ML-r²SCAN predicts that KLi7As7PO24 in P-4 has an ε_∞ of 2.6.
ML-r2SCANh predicts that orthorhombic Sr3Ca3MgHg2Te6Se3 in Pnma has an ε_∞ of 6.5.
ML-HSE06 gives trigonal potassium dithionate in P321 an ε_∞ of 2.2.
ML-r²SCAN gives triclinic Li9Ca4ZnSi2N9 in P-1 an ε_∞ of 4.7.